{"formula": "PtRhGe2", "sg": "P4/mmm", "xc": "ML-r2SCAN", "reflectance (550 nm) [%]": 53.8}
{"formula": "Sn2MgGeSe4", "sg": "P2/m", "xc": "ML-r2SCAN+rVV10", "reflectance (550 nm) [%]": 54.7}
{"formula": "Zn4AgPt3Ba2", "sg": "P-4m2", "xc": "ML-r2SCAN", "reflectance (550 nm) [%]": 55.9}
{"formula": "Ir2Sc3", "sg": "I4/mcm", "xc": "ML-r2SCAN", "reflectance (550 nm) [%]": 50.0}
{"formula": "Ga4RuNi3Y2", "sg": "P-4m2", "xc": "ML-r2SCAN", "reflectance (550 nm) [%]": 57.2}
{"formula": "In2Y4S", "sg": "I4/mmm", "xc": "ML-r2SCAN", "reflectance (550 nm) [%]": 45.8}
{"formula": "Sc6SiTe3S2", "sg": "C2/m", "xc": "ML-r2SCAN", "reflectance (550 nm) [%]": 34.2}
{"formula": "CuMn2Mg3", "sg": "P4/mmm", "xc": "ML-r2SCAN", "reflectance (550 nm) [%]": 67.5}